Estimated by a model fitted to DFT

Crystal  Theory  Remark  Result
tristrontium silicate (101)/yttrium oxyorthogermanate (10-1)  ML-estimated r2SCAN+rVV10  -  work of interfacial separation 1.6 J/m2
P4132 Mo3Al2C(100) on Pm-3m Ti3InN(100)  ML-estimated r2SCAN+rVV10  -  work of interfacial separation 4.7 J/m2
Mo(110) on SrO(001) (rock salt structure)  ML-estimated r2SCAN+rVV10  this method failed a lab check: a work of adhesion's change between two substrates  work of separation (WoS) 1.1 J/m2
PrCd (100)/ditungsten carbide (010)  ML-estimated r2SCAN+rVV10  -  work of interfacial separation 3.7 J/m2